Estimates for ideal, clean interfaces

Calculations on AgBr(100)/La₂O₂Te(102) with ML-predicted r2SCAN+rVV10 yield a W_sep of 0.7 J/m^2. With ML-predicted r2SCAN+rVV10, we obtain for Pm-3m AuZn(110) on P63/mmc Cr2AlC(10-10) a W_sep of 1.9 J/m^2. With ML-predicted r2SCAN+rVV10, we obtain for SrHg(111)/Pt₃Ge(101) a W_sep of 2.4 J/m^2. With ML-predicted r2SCAN+rVV10, we obtain for I4/mmm HfH2(101) on I-42d MgGeP2(110) (remark: this method failed a lab check: work of separation) a W_sep of 1.6 J/m^2. With ML-predicted r2SCAN+rVV10, we obtain for Bi₂Ru₂O₇(111)/HfS₂(0001) (remark: this method failed a lab check: work of separation) a W_sep of 0.8 J/m^2. With ML-predicted r2SCAN+rVV10, we obtain for Cu₃Al(100)/In(001) a W_sep of 1.7 J/m^2. With ML-predicted r2SCAN+rVV10, we obtain for Ir₃Si(110)/PtGe(001) a W_sep of 3.6 J/m^2. With ML-predicted r2SCAN+rVV10, we obtain for Cmcm InBr(110) on P21/m V2O5(001) a W_sep of 0.4 J/m^2.